The ML-estimated modulus of elasticity of AlCu6SiC4 lies near 224 GPa.
The ML-estimated band gap of MnO0.6Se1.4 lies near 1.8 electron-volts.
The ML-estimated band gap of K2In3Ag0.8Cu0.2Se6 lies near 1.6 electron-volts.
The ML-estimated lattice thermal conductivity of Ti5Fe0.67Sb2.33 lies near 2.3 W/(m K).
The ML-estimated high-frequency dielectric constant of P2CS lies near 5.9.
The ML-estimated rigidity modulus of Fe0.84Ni0.16 lies near 63 gigapascals.
The ML-estimated rigidity modulus of SrMn2Si2 lies near 56 gigapascals.
The ML-estimated band gap of H8C2S2I3ClN4 lies near 2.5 electron-volts.